Note: every value here is a machine-learned estimate of the named method's result; none was calculated or measured. Some random noise has been added.

With ML-r2SCAN+rVV10, the work of separation for Ba(110) on B-ended VB2(0001) (aluminium diboride structure) with an amount of H equivalent to 2.17 ML where the two meet (remark: this method has passed no lab check, and failed one on pairs that react) is about 1.54 J/m2.
Result for the interface between Au(111) and C40-type NbSi2(11-21) containing a sheet density of 4.3e14 H atoms per cm² (remark: this method has passed no lab check, and failed one on pairs that react), ML-r2SCAN+rVV10 level, interfacial work of separation (both surfaces relaxed, impurity retained by the one that binds it more strongly): 2.11 J/m2.
In the ML-HSE06 description of a single H atom replacing P and Ru substituting for In on neighbouring sites in zinc-blende InP, the pair binding energy (neutral charge states, negative if unbound) is -0.1 eV.
Within the ML-HSE06 approximation, the pairwise binding energy for Y substituting for Ti and W at an interstitial site in adjacent positions in the SrTiO3 (I4/mcm) lattice (remark: all defects neutral) takes the value 3.0 eV.
ML-HSE06 puts the pair binding energy for Fe at an interstitial site adjacent to the F_i defect in SiGe, ordered as zinc blende (the real alloy is random) (remark: all defects neutral) at 0.8 eV.
For the nearest-neighbour configuration of Te at a site normally held by O and the Na_Sn substitutional defect in litharge-type SnO, the pair binding energy (neutral charge states, negative if unbound) expected from ML-HSE06 is about -0.05 eV.
The ML-r2SCAN functional places the solute segregation energy (energy with the dopant at its preferred interface site less that with it in the semiconductor) for the NiGe/Ge(001) interface with interstitial B (remark: an idealized interface) at -2.6 eV.
If ML-r2SCAN+rVV10 is used for the Sc(0001)-on-VB(111) (CrB structure) interface carrying a sheet density of 3.4e14 S atoms per cm² (remark: this method has passed no lab check, and failed one on pairs that react), the resulting relaxed work of separation (cost per unit area of detaching the film, with the impurity on the more favourable face) is 3.41 J/m2.
For the segregation energy per atom (most stable interface position minus a position inside the semiconductor) for C substituting for Ge at the junction of Gd3Si5 and Ge(001) (remark: an idealized interface), the ML-r2SCAN value is -2.2 eV.
With ML-HSE06, the defect-pair binding energy (all species neutral, positive for attraction) for silicon with one Sc atom in place of a host Si atom sitting right next to Hf at an interstitial site is 2.64 eV.
For a system consisting of Ag(111) deposited over F at an areal density of 3.4 nm^-2 on Hf-ended HfB2(0001) (aluminium diboride structure) (remark: this method has passed no lab check, and failed one on pairs that react), the ML-r2SCAN+rVV10 film-substrate work of separation (including relaxation, with the impurity remaining on the surface where it is more stable) is 2.0 J/m².
For Al substituting for Ge at the plane of contact between Ti2N (relaxed from COD 1100031) and Ge(111) (remark: an idealized interface), the energy of segregation (dopant at the optimal interface site minus dopant in the semiconductor) at the ML-r2SCAN level of theory is -0.6 eV.
System: a vacancy on the Si sublattice next to Sb at a site normally held by Ge in SiGe, ordered as zinc blende (the real alloy is random); functional: ML-HSE06; association energy (energy released on pairing, with all species neutral): about 1.70 eV.
Question: For an interstitial Pt atom trapped by a vacant site bordered by two Mg in substitutional positions in silicon, what is the capture energy (drop in energy on adding one neutral interstitial to the neutral cluster) in ML-HSE06? Answer: 3.0 eV.
[ML-r2SCAN+rVV10] The work of separation for the Au(111)/Mo-ended Mo3Si(001) (A15 structure) junction incorporating 0.50 ML of S (remark: this method has passed no lab check, and failed one on pairs that react) is 0.5 J/m2.
For the 1NN complex of Cu at an interstitial site with the B interstitial in AlAs (F-43m), the pair dissociation energy (energy needed to split the neutral pair into isolated neutral defects) expected from ML-HSE06 is 1.0 eV.
Applied to the nearest-neighbour pair of Bi at a site normally held by P and substitutional C on the P site in InP (F-43m) (remark: all defects neutral), ML-HSE06 gives the pairwise binding energy as 0.3 eV.
For Ag(111) on ζ-Fe2N-type W2C(101) with an amount of N equivalent to 0.33 ML where the two meet (remark: this method has passed no lab check, and failed one on pairs that react), the work of separation (relaxed separated slabs minus the joined interface, per unit area, with the impurity on its preferred side) at the ML-r2SCAN+rVV10 level of theory is 1.68 J/m2.
